Estimates from a network trained on simulations for possibly hypothetical materials (not simulated directly):

## SiS2 (Ibam), P-for-Si substitution
ML-r2SCAN+rVV10 with HSE06 band edges results
remark: further charges may be stable
(0/+1) thermodynamic transition level below the conduction band edge: 1.81 eV

## HgIn4As4Se (R3m), interstitial H
ML-r2SCAN+rVV10 with HSE06 band edges results
remark: further charges may be stable
(0/+1) thermodynamic transition level below the conduction band edge: 0.00 eV

## CaTiTeO6 (P312), N-for-O substitution
ML-r2SCAN with HSE06 band edges results
remark: further charges may be stable
(0/+1) thermodynamic transition level below the conduction band edge: 2.92 eV

## BaSi7N10 (Pc), Ni on Ba's site
ML-r2SCAN with HSE06 band edges results
remark: further charges may be stable
(0/+1) thermodynamic transition level below the conduction band edge: 4.57 eV